Calculated results with some random noise added

When the Sc_Hf-Sn_Hf associate in monoclinic HfO2 [P2_1/c] is calculated with approximate hybrid DFT (HSE06), the pairing energy (Sc_Hf⁻¹ + Sn_Hf⁻² -> (Sc_Hf-Sn_Hf)⁻³, isolated defects minus complex) is -0.49 eV.
We ran approximate hybrid DFT (HSE06) on the Cl_C-F_i associate in 4H-SiC and found that its acceptor ionization energy (-1/0) is 3.2 eV.
We ran approximate hybrid DFT (HSE06) on C on Al's site next to N on O's site in alpha-Al2O3 [R-3c] (remark: C_Al–N_O(+4) has rearranged away from the named sites; N_O(+4) may not be converged) and found that its pairing energy (Fermi level at the valence band maximum, isolated defects minus complex) is 2.12 eV.